A fitted model's guesses for real and hypothetical materials:

ML-r2SCAN run on Mg2BeCd5S8 [P1] finished: electronic permittivity by r2SCAN = 4.97
an ML model of the study of adsorption in HSE06 (starting from r2SCAN+rVV10's structures) run on Mg8Co(101) surface [I4/mmm] finished: adsorption energy of CO by HSE06 = -1.05 eV
ML-DD-RSH-CAM with spin-orbit coupling run on CsRbLu2Mg2Se6 [P-1] finished: estimated band gap = 3.90 eV
ML-HSE06 run on RbMgAuS2 [Pc] finished: estimated band gap = 3.35 eV
an ML model of a dielectric-dependent hybrid + spin-orbit coupling run on β-Al1.5In0.25Ga0.25O3/β-(AlxGa1−x)2O3 (x = 0.625) heterojunction, coherently strained to (−201)-oriented β-Al0.5Ga1.5O3 (remark: this method failed a lab check) finished: hole barrier from the first layer into the second = 0.16 eV
ML-r2SCAN run on ZnGeSiO5 [P-1], neutral V_O, O-rich finished: defect formation energy = 4.59 eV
ML-r2SCAN run on LaAgIn5(0001) surface [R-3] finished: work function = 3.97 eV
ML-HSE06 run on NaW2O5(SbO4) [P2_12_12_1], H_i (remark: further charges may be stable) finished: transition level above valence band (+1/0) = 3.33 eV
ML-r2SCAN with HSE06 band edges run on Nb3Te4 contact to 6H-SiC (000-1) (remark: this method failed a lab check) finished: electron barrier = 1.40 eV
ML-r2SCAN run on Co3Sb14Os2Se2O21 [P1] finished: bulk modulus = 35.5 GPa
ML-r2SCAN run on Ca4In6GeP [Cm] finished: energy of formation = -0.59 eV/atom
ML-r2SCAN+rVV10 run on melt-quenched amorphous zinc germanium oxynitride (Zn0.77Ge0.23O0.314N0.61) (remark: a learned potential made the glass) finished: Young's modulus = 100 GPa
ML-r2SCAN run on KGaH3 [P2_1/c] finished: electronic permittivity by r2SCAN = 2.99
ML-r2SCAN run on In [I4/mmm], dilute Mn solute finished: heat of solution from its element = 0.41 eV
ML-r2SCAN+rVV10 with HSE06 band edges run on PbSnTe2 [R3m], Ga_Sn, in the growth that favours it most (remark: further charges may be stable) finished: formation energy with Fermi level in mid gap = 0.42 eV
ML-r2SCAN+rVV10 run on Pnma MgB4(001) on I-42m Zr3GeO8(001) (remark: this method failed a lab check) finished: work of separation = 2.17 J/m²
ML-r2SCAN+rVV10 run on Pb(001) on SrF2(111) (fluorite structure) (remark: this method failed a lab check) finished: work of separation = 0.26 J/m²
ML-r2SCAN+rVV10 with HSE06 band edges run on Tl (0001)/sinoite-type Si2N2O (110) interface finished: electron barrier = 4.13 eV
ML-r2SCAN run on ordered Ge0.5Si0.5N(112) surface [P-4m2] finished: ionization energy = 5.24 eV
ML-r2SCAN with HSE06 band edges run on Zr2Ni contact to AlGaN2 (000-1) (remark: this method failed a lab check) finished: electron barrier = 1.43 eV
ML-r2SCAN run on face-centered cubic Rh, isolated Te impurity finished: heat of solution from its element = 0.37 eV
ML-r2SCAN+rVV10 run on cubic ZrC (100) deposited on half-Heusler YNiSb (110) (remark: this method failed a lab check) finished: work of separation = 1.74 J/m²
ML-r2SCAN run on crystalline Zr3AlC4 on amorphous Al2O3 (remark: a learned potential made the glass) finished: unrelaxed work of separation = 2.93 J/m²
ML-r2SCAN+D4 run on Na2Se·5H2O(010) surface [Cmcm] finished: ionization energy = 4.73 eV
ML-r2SCAN+U run on LiCo(AsO4)F [P-1] finished: mean electron mass = 8.5 m_e
ML-DD-RSH-CAM run on ScNbCo2Sb2 [Pmn2_1], V_Sc (remark: further charges may be stable) finished: transition level above valence band (0/-1) = 0.41 eV
ML-r2SCAN run on Nd6AlSi3Se6N7 [P-3m1] finished: static permittivity = 17.9
ML-r2SCAN+rVV10 run on Li2ScCa4InO8 [P4mm] finished: estimated band gap = 2.71 eV
an ML model of the study of adsorption in HSE06 (starting from r2SCAN's structures) run on AuInSiTe4(114) surface [I-4] finished: adsorption energy of CO by HSE06 = -0.40 eV
ML-r2SCAN run on ZnSi2P3 [Imm2], (011) surface finished: adsorption energy of H by r2SCAN = -0.77 eV
ML-r2SCAN+rVV10 run on TiN (001)/In2O3 (01−12) (corundum type) interface (remark: this method failed a lab check) finished: work of separation = 1.91 J/m²
ML-r2SCAN+rVV10 run on NaCl-type KH (100) deposited on orthorhombic ScAlN2 (010) [wurtzite (10-10)] (remark: this method failed a lab check) finished: work of separation = 0.96 J/m²